At the ML-r2SCAN+rVV10 with HSE06 band edges level, Im-3m Fe(110) on F-43m GaSb(110) (remark: this method failed a lab check) shows an electron barrier of 0.3 eV.